{"formula": "amorphous SiO2/HfO2 with an oxide layer of 75% P and 25% Y", "xc": "ML-r2SCAN", "remark": "a learned potential made the glass; this method failed a lab check; the HfO2 is largely crystalline", "threshold shift [V]": -0.414}
{"formula": "monoclinic Sr3PbV12O32", "sg": "C2/m", "xc": "ML-r2SCAN+U", "electron effective mass [electron masses]": 8.2}
{"formula": "Ir(111)/ML MoSi2N4 junction", "xc": "ML-r2SCAN+rVV10 with HSE06 band edges", "remark": "this method failed a lab check", "electron barrier [eV]": 1.22}
{"formula": "SrLa2Ga4", "sg": "Immm", "xc": "ML-r2SCAN", "plasma frequency [eV]": 2.31}
{"formula": "amorphous As28Sb16Si8S48", "xc": "ML-r2SCAN+D3", "remark": "a learned potential made the glass", "predicted gap without tail states [eV]": 1.83}
{"formula": "Sr7Ge6", "sg": "Pnma", "xc": "ML-r2SCAN", "predicted band gap [eV]": 0.00}
{"formula": "BaTiO3(100) (P4mm) with a SrSb2O6(10-12) (P-31m) overlayer, lattice match 2", "xc": "ML-r2SCAN+rVV10 with HSE06 band edges", "valence offset (film less substrate) [eV]": -1.24}
{"formula": "orthorhombic TlDyO3", "sg": "Ibca", "xc": "ML-r2SCAN", "electronic permittivity": 4.95}
{"formula": "orthorhombic Ba2SiSe4", "sg": "Pnma", "case": "(010)-oriented surface, from the bulk band edges", "xc": "ML-HSE06", "ionization energy [eV]": 5.90}
{"formula": "trigonal CsMn4ZnCuF14", "sg": "P321", "xc": "ML-r2SCAN+U, with PBEsol+U's ε∞", "static dielectric constant": 8.3}
{"formula": "tetragonal Sc2Sn3Ga", "sg": "I4_1/amd", "case": "(118)-oriented surface", "xc": "ML-r2SCAN", "surface energy [J/m²]": 0.87}
{"formula": "orthorhombic AgBiSH2", "sg": "Cmcm", "case": "missing sulfur atom (V_S)", "xc": "ML-DD-RSH-CAM", "remark": "further charges may be stable", "transition level above valence band (+1/0) [eV]": 0.82}
{"formula": "orthorhombic Ti3Ta", "sg": "Immm", "xc": "ML-PBEsol", "predicted band gap [eV]": 0.00}
{"formula": "β-Al0.5In0.25Ga1.25O3/β-Al1.25In0.25Ga0.5O3, coherently strained to (001)-oriented β-Ga2O3", "xc": "an ML model of a dielectric-dependent hybrid + SOC", "remark": "this method failed a lab check", "hole barrier from the first layer into the second [eV]": 0.28}
{"formula": "Sr6Hf3Zn3Ag2Se18", "sg": "P-1", "xc": "ML-r2SCAN", "electronic permittivity": 9.8}
{"formula": "rhombohedral Li3LuO3", "sg": "R-3", "case": "neutral missing oxygen atom (V_O), O-rich", "xc": "ML-r2SCAN", "formation energy [eV]": 7.10}
{"formula": "rhombohedral Ag2HgI2", "sg": "R-3m", "xc": "ML-G0W0 with spin-orbit coupling", "predicted band gap [eV]": 2.23}
{"formula": "Y(0001)/ML PtSe2 junction", "xc": "ML-r2SCAN+rVV10 with HSE06 band edges", "remark": "this method failed a lab check", "electron barrier [eV]": 1.22}
{"formula": "Zr2MoTe2", "sg": "I4/mmm", "xc": "ML-r2SCAN", "plasma frequency [eV]": 3.20}
{"formula": "tetragonal Sc4FeGe", "sg": "P4/mcc", "xc": "ML-r2SCAN", "plasma frequency [eV]": 1.86}
{"formula": "RbYMnWO6", "sg": "P21", "xc": "ML-r2SCAN+U, with HSE06's ε∞", "static dielectric constant": 14.8}
{"formula": "cubic Tl4PbBi3", "sg": "Im-3m", "xc": "ML-r2SCAN, quasi-harmonic to first order", "mean linear thermal expansion at 300 K by r2SCAN [10⁻⁶/K]": 26.7}
{"formula": "TiIr3(100) (Pm-3m)/InBr(010) (Cmcm) contact", "xc": "ML-r2SCAN+rVV10 with HSE06 band edges", "remark": "this method failed a lab check", "electron barrier [eV]": 0.56}
{"formula": "tetragonal ZrTi4Cd3Fe3Cu9", "sg": "P4/mmm", "xc": "ML-r2SCAN", "bulk modulus [GPa]": 127}
{"formula": "Ge0.90625Sn0.09375/Si0.5Ge0.5, coherently strained to (001)-oriented Si0.21875Ge0.78125", "xc": "ML-HSE06 + SOC", "remark": "this method failed a lab check", "hole barrier from the first layer into the second [eV]": 0.61}
{"formula": "tetragonal CaCu16B15S32", "sg": "I-4", "xc": "ML-r2SCAN", "predicted band gap [eV]": 0.00}
{"formula": "triclinic Ba2Ca2SbPO", "sg": "P1", "case": "at 300 K", "xc": "ML-r2SCAN+rVV10", "isotopically pure lattice thermal conductivity [W/(m K)]": 2.17}
{"formula": "LiF(110)/Li(110) interface", "xc": "ML-r2SCAN+rVV10", "remark": "this method failed a lab check", "work of separation [J/m²]": 0.55}
{"formula": "a-SeS (atomic ratio Se:S = 53:47)", "xc": "ML-r2SCAN+D3", "remark": "a learned potential made the glass", "formation energy [eV/atom]": 0.08}
{"formula": "a-Si17.5Al12.7Mg3.7La3.4O62.8", "xc": "an ML model of a learned potential", "density [g/cm³]": 2.91}
{"formula": "Fe3TlO6", "sg": "Ia-3", "case": "Fe vacancy", "xc": "ML-r2SCAN with HSE06 band edges", "remark": "further charges may be stable", "transition level above valence band (+1/0) [eV]": 1.00}
{"formula": "rhombohedral HfSe2", "sg": "R3m", "case": "neutral missing selenium atom (V_Se), Se-rich", "xc": "ML-r2SCAN+rVV10", "formation energy [eV]": 3.77}